Surrogate-model predictions

1. monoclinic zirconium(IV) oxide, pair made of an iron interstitial and a scandium atom occupying a zirconium lattice site: estimated HSE association energy (Sc_Zr^{1-} + Fe_i^{0} → (Sc_Zr–Fe_i)^{1-}, energy released on pairing) 0.19 eV